Task: estimate the ML-r2SCAN+rVV10 result for orthorhombic Ga15FeTe24 (space group Pbcm, No. 57).
Answer: density 5.43 g/cm³

Q: What does ML-r2SCAN+rVV10 give for Li4GeTe4 (space group Pnma)?
A: The density is 4.14 g/cm³.

Q: What does ML-r²SCAN give for rhombohedral Ba2CeTiO6 (space group R-3, No. 148)?
A: The density is 6.21 g/cm³.

Q: What does ML-r²SCAN give for orthorhombic Pd5Cu2Si (space group Pbam, No. 55)?
A: The density is 10.3 g/cm³.

Q: What does ML-r²SCAN give for orthorhombic LaRu2Si (space group Cmcm, No. 63)?
A: The density is 8.21 g/cm³.

Task: estimate the ML-r²SCAN result for monoclinic CaMgCuGa (space group C2/m, No. 12).
Answer: density 3.97 g/cm³

Q: What does ML-r2SCAN+rVV10 give for tetragonal La2MgTe4 (space group I-42d, No. 122)?
A: The density is 6.11 g/cm³.

Q: What does ML-HSE06 give for Bi2Fe2O6Se (space group Pnnm)?
A: The density is 6.94 g/cm³.

Q: What does ML-r2SCAN+rVV10 give for La2SbP (space group P4/mmm)?
A: The density is 5.70 g/cm³.

Task: estimate the ML-HSEsol result for cubic Mg2Sb2O7 (space group Fd-3m, No. 227).
Answer: density 5.53 g/cm³

Task: estimate the ML-r²SCAN result for tetragonal Ni4Rh3Ga (space group I4/mmm, No. 139).
Answer: density 10.3 g/cm³

Q: What does ML-r²SCAN give for monoclinic MnCu2Pd2 (space group C2/m, No. 12)?
A: The density is 9.7 g/cm³.